Surrogate-model predictions

## Ba(110) on MoB2(10−14) (rhombohedral MoB2 structure)
ML-estimated r²SCAN+rVV10 results
remark: this method has passed no lab check, and failed one on pairs that react
W<sub>sep</sub>: 2.1 J m⁻²

## orthorhombic SrNbO<sub>3</sub>(101)/cubic YP(100)
ML-estimated r²SCAN+rVV10 results
W<sub>sep</sub>: 2 J m⁻²

## C15 YNi<sub>2</sub>(100)/c-BN(100)
ML-estimated r²SCAN+rVV10 results
remark: this method failed a lab check: work of separation
W<sub>sep</sub>: 3.3 J m⁻²

## P-31m BaSb2O6(10-12) on Cmc21 Bi2SiO5(100)
ML-estimated r²SCAN+rVV10 results
W<sub>sep</sub>: 1.7 J m⁻²